Predictions of a model fitted to DFT for possibly hypothetical materials

We ran ML-r2SCAN+rVV10 with HSE06 band edges on tetragonal Sn(100)/orthorhombic SrZnO2(001) (remark: this method failed a lab check) and found that its electron barrier height is 0.63 eV.
When the (001) surface of CoNi3Pt2 [P4/mmm] is calculated with ML-r2SCAN meta-GGA, the vacuum work function is 4.94 eV.
When the (112) surface of LaPd [Cmcm] is calculated with ML-r2SCAN meta-GGA, the vacuum work function is 2.81 eV.
We ran ML-r2SCAN meta-GGA on orthorhombic TeNd2Os3Si9 [Cmmm, orthorhombic] and found that its B0 is 131 GPa.
When a (100)-oriented tetragonal AuPdFe2 surface [P4mm, tetragonal] is calculated with ML-r2SCAN meta-GGA, the vacuum work function is 4.36 eV.
When trigonal TlBaMg2VO12P2 [P-3, trigonal] is calculated with ML-HSE06 hybrid DFT, the predicted band gap is 3.91 eV.
When Si0.62In0.25Ge0.08B0.05Ox glass is calculated with ML-r2SCAN+rVV10 (remark: a learned potential made the glass), the Young's modulus (Y) is 65 GPa.
We ran ML-r2SCAN+rVV10 on amorphous Te46Hf34Zr20 oxide (remark: a learned potential made the glass) and found that its Young's modulus (Y) is 75 GPa.
We ran ML-r2SCAN with HSE06 band edges on C_P in tetragonal SnIn2ZnP4 [I-42m, tetragonal] (remark: further charges may be stable) and found that its acceptor ionization energy (0/-1) is 0.03 eV.
When amorphous As49Al34Sc14Y3 oxynitride with 6% N is calculated with an ML model of a learned potential, the dens. is 3.63 g/cm^3.
We ran ML-r2SCAN+rVV10 on bilayer HfNI (remark: this method failed a lab check) and found that its interfacial work of separation is 0.277 J/m^2.
We ran ML-r2SCAN meta-GGA on a (001)-oriented monoclinic IrCaO3 surface [C2/c, monoclinic] and found that its surface energy σ is 1.33 J/m^2.
When amorphous Ta0.9Si0.1O2.45 on Si3Ge is calculated with ML-r2SCAN with hybrid band edges (remark: a learned potential made the glass; this method failed a lab check), the CBO (Ta0.9Si0.1O2.45 relative to Si3Ge) is 0.82 eV.
We ran ML-r2SCAN with HSE06 band edges on Bi_Se in monoclinic Cu2B2SeS3 [C2, monoclinic] (remark: further charges may be stable) and found that its acceptor ionization energy (0/-1) is 1.11 eV.
We ran ML-r2SCAN meta-GGA on the (210) surface of Sr3MnN4 [Pmn21] and found that its vacuum work function is 2.22 eV.
We ran ML-r2SCAN+U on triclinic SFeB2O6 [P-1, triclinic] (at 300 K) and found that its lattice thermal conductivity κ_pure of isotopically pure material is 6.7 W m⁻¹ K⁻¹.
When a-SiC:H (15 at.% Si, 75 at.% C and 10 at.% H, ρ = 2.656 g/cm³) is calculated with ML-r2SCAN+rVV10 (remark: a learned potential made the glass), the Young's modulus (Y) is 301 GPa.
When a β-AlGa0.5In0.5O3/β-Al1.5In0.25Ga0.25O3 heterostructure on β-Ga2O3(001) is calculated with an ML model of a dielectric-dependent hybrid + SOC (remark: this method failed a lab check), the valence band offset Ev(β-AlIn0.5Ga0.5O3) − Ev(β-Al1.5In0.25Ga0.25O3) is 0.34 eV.
We ran ML-r2SCAN meta-GGA on HfSc4Co2Si8B [Pm] and found that its ħω_p (r²SCAN) is 3.15 eV.
When silicon aluminum oxynitride glass (Si0.52Al0.48O1.132N0.419) is calculated with ML-r2SCAN meta-GGA (remark: a learned potential made the glass), the energy of formation per atom is -2.43 eV per atom.
When rhombohedral GaRuSr2 [R3m, rhombohedral] is calculated with ML-r2SCAN meta-GGA, the intraband plasma frequency is 3.28 eV.
When Y3MnAu9O20 [R-3] is calculated with ML-r2SCAN meta-GGA, the optical dielectric constant calculated with r2SCAN is 6.64.
When Y2H2Br3Cl [Pmm2] is calculated with ML-r2SCAN+rVV10, the hole effective mass is 1.53 m₀.
When a neutral Ge vacancy in NiCu4Ge [P4/nmm] (Ge-rich) is calculated with ML-r2SCAN meta-GGA, the defect formation enthalpy ΔHf is 1.21 eV.
We ran ML-r2SCAN meta-GGA on a (10-10)-oriented hexagonal Zn3Sc2Ge surface [P63/mmc, hexagonal] and found that its ΔE_H* (r2SCAN) is -0.87 eV.
We ran ML-r2SCAN with HSE06's shift on amorphous Hf27In13Te60 (remark: a learned potential made the glass; this method failed a lab check) and found that its predicted Tauc gap is 1.32 eV.
When zinc vacancy diffusion in orthorhombic GaZnSe2 [Pmn21, orthorhombic] (ion charge: 2, path: the easiest) is calculated with ML-r2SCAN+rVV10 on a learned potential's paths, the activation barrier for hopping is 1.04 eV.
When a (100)-oriented orthorhombic Al2Fe4O9 surface [Cmcm, orthorhombic] is calculated with ML-r2SCAN meta-GGA, the ionisation energy is 5.86 eV.
When orthorhombic HgAgTeCl [Pbam, orthorhombic] is calculated with ML-HSE06 hybrid DFT, the predicted band gap is 1.90 eV.
When Mg0.72Si0.18Hf0.1Ox glass is calculated with ML-r2SCAN+rVV10 (remark: a learned potential made the glass), the ΔE_form is -3.07 eV per atom.
We ran ML-r2SCAN+rVV10 on Al–Ge–As glass (34 at.% Al, 20 at.% Ge and 46 at.% As) (remark: a learned potential made the glass) and found that its dens. is 4.53 g/cm^3.
When Li3ReH6 [Cmc21] is calculated with ML-r2SCAN meta-GGA, the average electron effective mass is 1.26 m₀.